Crystal & Space group & Method & Remark & Result \\
\hline
In0.4375Ga0.5625P–In0.3125Al0.6875P heterointerface on a (001) GaAs substrate & - & ML-HSE06 with spin–orbit coupling & this method failed a lab check & conduction band step from In0.4375Ga0.5625P to In0.3125Al0.6875P -0.19 eV \\
VPbO3N(010) surface & C2/m & ML-r²SCAN & - & E_vac − E_VBM 5.96 eV \\